Within ML-DD-RSH-CAM, Ni substituting for Na in Na3BN2 (space group P21/c) (remark: further charges may be stable) is found to have an acceptor ionization energy (0/1-) of 4.60 eV.

Within ML-r2SCAN, the (11-21) face of Ni6GeSb (space group P-6m2) is found to have a work function of 4.70 eV.

The (100) face of CdZr2Se3 (space group Immm) was studied in ML-r2SCAN, where its γ_surf equals 0.32 J m-2.

Within ML-r2SCAN with hybrid band edges, a gallium nitride channel with an a-B0.7Ho0.3O1.5 dielectric (remark: a learned potential made the glass; this method failed a lab check; 4f levels left out) is found to have a conduction band offset (B0.7Ho0.3O1.5 minus GaN) of 3.44 eV.